A fitted model's guesses for materials that may not exist (not first-principles results):

| Compound | Theory | Interface energy [J/m²] |
|---|---|---|
| LaTe on 4H-SiC(0001) | ML-DFT (r2SCAN) | 2.0 |
| YS on AlN(0001) | ML-DFT (r2SCAN) | 1.3 |
| PdCoO2 on AlGaN2(0001) | ML-DFT (r2SCAN) | -2.4 |
| TaGe2 contact to CdSe(000-1) | ML-DFT (r2SCAN) | 1.1 |
| LaSi on InGaP2(001) | ML-DFT (r2SCAN) | -0.9 |
| Ba contact to AlN(000-1) | ML-DFT (r2SCAN) | 1.5 |
| HfW2 contact to diamond(111) | ML-DFT (r2SCAN) | 3.3 |
| TiRu contact to ZnO(0001) | ML-DFT (r2SCAN) | -0.8 |